A fitted model's guesses for materials that may not exist:

Within ML-r²SCAN, a dilute Mn solute in Pd (space group Fm-3m) is found to have a solution energy relative to the elemental solute of -1.64 eV.
Within ML-PBE0, AcHfNbO₆ (space group P-31c) (remark: without LO-TO splitting) is found to have a maximum zone-center phonon frequency (no LO-TO splitting) of 737 cm^-1.
Within ML-r²SCAN, Cu₃Rh(112) (space group I4/mmm) is found to have an oxygen adsorption energy calculated with the r²SCAN functional of 0.54 eV.
Within ML-r²SCAN, the HfO₂–crystalline RuW interface, with 2 interfacial O atoms per nm² (remark: a learned potential made the glass; this method failed a lab check) is found to have an eWF of 4.41 eV.
Hf3Mn3Cu3S8O4 (space group Imma) was studied in ML-r²SCAN, where its resistivity ρ at 300 K equals 115 μΩ cm.
Within ML-r²SCAN with HSE06 band edges, Mo3Si on Ga2AsSb(001) (remark: this method failed a lab check) is found to have a Φ_Bn of 0.14 eV.
Mg8Se7S (space group F-43m) was studied in an ML model of a calculation of effective masses (r²SCAN on HSE06's structure, without spin-orbit coupling), where its mean hole effective mass m_h* equals 1.58 m0.
Within ML-r²SCAN, quasi-harmonic to first order, AgZnZr (space group C2/m) is found to have an average linear CTE at 300 K (r2SCAN) of 13.7 ×10⁻⁶ K⁻¹.
Within ML-r²SCAN, the (110) surface of BiTiAsO6 (space group Pna21) is found to have an E_vac − E_VBM of 6.70 eV.
AlRhY₄Zn₂ (space group R-3m) was studied in ML-r²SCAN, where its shear elastic modulus equals 37.0 GPa.
a-Sb₃₉Te₃₂S₂₉ was studied in ML-r²SCAN+rVV10 (remark: a learned potential made the glass), where its formation energy per atom equals -0.10 eV per atom.
Within ML-r²SCAN, CuGa₂ in contact with H-terminated diamond (100) is found to have an areal energy density of the interface of 0.91 J/m^2.
Within ML-r²SCAN, the Th–Pt antisite pair in O₄PtTh (space group Cmmm) (charge: 0) is found to have a formation energy of a pair of neighbouring anti-site defects of 2.78 eV.
amorphous 69.3HfO₂-13.6Al₂O₃-17SiO₂ (mol%) was studied in ML-r²SCAN+rVV10 (remark: a learned potential made the glass), where its modulus of elasticity in tension equals 137 GPa.
Ba21Sr7Hg4Te32 (space group Pmm2) was studied in ML-r²SCAN, where its bulk modulus equals 30.4 GPa.
Within ML-r²SCAN with HSE06 band edges, a H interstitial defect (Hᵢ) in antifluorite Be₂C (defect formation energy minimized over growth conditions) (remark: further charges may be stable) is found to have a formation energy (E_F = E_g/2) of 3.16 eV.
Within ML-r²SCAN+rVV10, B₁₃Be₂Y (space group C2/m) is found to have a shear elastic modulus of 168 GPa.
Within ML-r²SCAN+rVV10, O₂PY (space group Pmmn) is found to have a predicted energy band gap of 0.05 eV.
Within ML-HSE06 + SOC, the In₀.₈₇₅Al₀.₁₂₅As₀.₁₈₇₅P₀.₈₁₂₅/InₓAl₁₋ₓAs (x = 0.875) heterojunction, coherently strained to (001)-oriented GaSb (remark: this method failed a lab check) is found to have a valence-band offset (In₀.₈₇₅Al₀.₁₂₅As₀.₁₈₇₅P₀.₈₁₂₅ minus In₀.₈₇₅Al₀.₁₂₅As) of -0.16 eV.
amorphous Sc51Si39Sr10 oxide was studied in ML-r²SCAN (remark: a learned potential made the glass), where its predicted E_g including tail states equals 4.31 eV.
ZrTi7CuIr2Ru (space group P4mm) was studied in ML-r²SCAN, where its shear elastic modulus equals 79 GPa.
C₄Ca₃Ge₂Mg₇O₂₂ (space group P2₁) was studied in ML-r²SCAN, where its ε_∞ (r2SCAN) equals 2.85.
Ga₃InSn₃ (space group P6₃/mmc) was studied in ML-r²SCAN, where its intraband plasma frequency equals 5.98 eV.
Co₂Hf₁₂In₇La₆Sb₃ (space group Cm) was studied in ML-r²SCAN, where its bulk modulus equals 81 GPa.